Surrogate-model predictions

Q: What does ML-r²SCAN+rVV10 give for I-42d ZnGeP2(110) on P21/c Ba2TiO4(10-1)?
A: The work of interfacial separation is 1.09 J m-2.

Task: estimate the ML-r²SCAN+rVV10 result for rutile RuO₂(101) on top of cubic K₂Se(111) (remark: this method failed a lab check: work of separation).
Answer: work of interfacial separation 0.53 J m-2

Task: estimate the ML-r²SCAN+rVV10 result for the AgMg(110)/YB₂(101̄1) interface (remark: this method has passed no lab check, and failed one on pairs that react).
Answer: work of separation (WoS) 1.87 J m-2

Q: What does ML-r²SCAN+rVV10 give for cubic Si(110) on top of cubic PbTiO₃(110)?
A: The work of interfacial separation is 2.12 J m-2.

Q: What does ML-r²SCAN+rVV10 give for fcc Pb(111) on top of cubic BaNbO₃(100)?
A: The work of interfacial separation is 0.94 J m-2.

Q: What does ML-r²SCAN+rVV10 give for Fd-3m LaMg2(111) on Fm-3m Co2FeAl(111)?
A: The work of interfacial separation is 3.13 J m-2.

Q: What does ML-r²SCAN+rVV10 give for pyrite-type CuS₂(100) on top of monoclinic Al₂O₃(100) (remark: this method failed a lab check: work of separation)?
A: The work of interfacial separation is 0.39 J m-2.

Q: What does ML-r²SCAN+rVV10 give for orthorhombic RuAs₂(101) on top of zinc-blende ZnTe(110)?
A: The work of interfacial separation is 0.92 J m-2.

Task: estimate the ML-r²SCAN+rVV10 result for Pm-3m HoHg(100) on P63/mmc Ru(10-11).
Answer: work of interfacial separation 4.02 J m-2

Task: estimate the ML-r²SCAN+rVV10 result for Pd(111) on Ti5Si3(10−10) (Mn5Si3 structure) (remark: this method has passed no lab check, and failed one on pairs that react).
Answer: work of separation (WoS) 4.81 J m-2

Task: estimate the ML-r²SCAN+rVV10 result for hexagonal K₃Sb(0001) on top of orthorhombic Rb₂PtS₂(011).
Answer: work of interfacial separation 0.37 J m-2

Task: estimate the ML-r²SCAN+rVV10 result for rutile IrO₂(100) on top of tetragonal Nb₃B₂(111).
Answer: work of interfacial separation 4.99 J m-2

Q: What does ML-r²SCAN+rVV10 give for Pm-3m LaB6(111) on Fm-3m Rh2P(111)?
A: The work of interfacial separation is 2.06 J m-2.

Task: estimate the ML-r²SCAN+rVV10 result for P21/c As2Se3(010) on Fmmm Rb2P3(111).
Answer: work of interfacial separation 0.46 J m-2

Task: estimate the ML-r²SCAN+rVV10 result for hexagonal NiSb(0001) on top of cubic HfB₁₂(111).
Answer: work of interfacial separation 3.92 J m-2

Task: estimate the ML-r²SCAN+rVV10 result for NiAl(110) on V-ended V3Si(111) (A15 structure) (remark: this method has passed no lab check, and failed one on pairs that react).
Answer: work of separation (WoS) 3.59 J m-2

Q: What does ML-r²SCAN+rVV10 give for NiAl(110) on SrMoO4(001) (scheelite structure) (remark: this method failed a lab check: a work of adhesion's change between two substrates)?
A: The work of separation (WoS) is 0.56 J m-2.

Q: What does ML-r²SCAN+rVV10 give for cubic ZrMo₂(100) on top of cubic LiBr(100) (remark: this method failed a lab check: work of separation)?
A: The work of interfacial separation is 0.92 J m-2.

Q: What does ML-r²SCAN+rVV10 give for tetragonal Pd₄S(100) on top of fcc Pt(100)?
A: The work of interfacial separation is 3.7 J m-2.

Q: What does ML-r²SCAN+rVV10 give for zinc-blende BeTe(111)B on top of zircon-type ZrSiO₄(100)?
A: The work of interfacial separation is 0.84 J m-2.

Task: estimate the ML-r²SCAN+rVV10 result for the Sr(111)/MoN(0001) interface (remark: this method has passed no lab check, and failed one on pairs that react).
Answer: work of separation (WoS) 2.76 J m-2

Task: estimate the ML-r²SCAN+rVV10 result for I-4 Ti3Ge(110) on Fm-3m Ag(110).
Answer: work of interfacial separation 2.3 J m-2

Task: estimate the ML-r²SCAN+rVV10 result for orthorhombic MoP₂(010) on top of hexagonal Ru₂B₃(101̄2).
Answer: work of interfacial separation 2.5 J m-2

Q: What does ML-r²SCAN+rVV10 give for In(101) on Cu2O(111) (cuprite structure) (remark: this method failed a lab check: a work of adhesion's change between two substrates)?
A: The work of separation (WoS) is 1.32 J m-2.